Machine-learning estimates, not calculations

With ML-predicted r2SCAN+rVV10, we obtain for P-6m2 GaSe(0001) on P63mc ZnS(0001)A a work of separation W_sep of 0.12 J m⁻².